Calculated results with some random noise added

With approximate r2SCAN meta-GGA, we obtain for V(Hf)-mediated Sc(Hf) diffusion in monoclinic hafnium oxide (5- charge state) (remark: The guest and the vacancy have formal charges of one sign, so they may repel, and be kept together only by the definition) a barrier to migration in the [0 0 1] direction of 2.92 eV.